# Values estimated by a neural network (not first-principles results)

Sr2Y2O5 in P-1, (001) surface; ML-r2SCAN+rVV10; ionization potential (IP): 4.41 eV
LiNO2·H2O in P21/c; ML-r2SCAN+rVV10; bulk modulus B: 24.4 GPa
LaPt2Si2 in I4/mmm, (001) facet; ML-r²SCAN; vacuum work function: 2.28 eV
Ti2Ir2BiAs in Pm, germanium atom occupying an arsenic lattice site, at the chemical potential limit most favorable to the defect; ML-r2SCAN with HSE06 band edges (remark: further charges may be stable); energy of defect formation with the Fermi level at the gap centre: -0.43 eV
CuHf4C3 in R-3m; ML-r²SCAN; enthalpy of formation: -0.78 eV atom⁻¹
amorphous Te67Zr23Ni10 oxide; ML-r2SCAN+rVV10 (remark: a learned potential made the glass); gravimetric density: 5.34 g/cc
monolayer MoTe2 on Ti2CCl2; ML-r2SCAN+rVV10 with HSE06 band edges (remark: this method failed a lab check); Schottky barrier height for electrons: 0.96 eV
BaGa2O(BO3)2 in R32, zinc atom occupying a boron lattice site; ML-r2SCAN with HSE06 band edges (remark: further charges may be stable); acceptor ionization energy (0/−1): 2.18 eV
Sc3RuC4 on top of Ge(111); ML-r²SCAN; interfacial energy σ: 0.04 J/m²
SiTi2GeTe2 in P-4m2; ML-r²SCAN; bulk modulus B: 41.7 GPa
AgBeAlSe3 in P21, (101) facet; ML-r²SCAN; ionization potential (IP): 6.00 eV
Cs4Rb3TlCd4Si4Se16 in Pca21; ML-r²SCAN; enthalpy of formation: -1.01 eV atom⁻¹
Ba2P7Cl in P21/m; ML-r2SCAN+rVV10; conduction-band effective mass: 0.87 m₀
interface of InP with In0.375Al0.625As0.1875Sb0.8125, pseudomorphic on InP(001); ML-HSE06 with spin–orbit coupling (remark: this method failed a lab check); conduction-band offset (In0.375Al0.625As0.1875Sb0.8125 minus InP): 0.62 eV
hexagonal MoSe2(0001) on an orthorhombic Ca2GeO4(010) substrate; ML-r2SCAN+rVV10 with HSE06 band edges; valence-band offset (MoSe2 minus Ca2GeO4): 1.47 eV
Pt3ReAs8 in Cmmm, (021) facet; an ML model of the study of adsorption in HSE06+D4 (starting from r2SCAN's structures); HSE06+D4 adsorption energy of hydrogen: -0.47 eV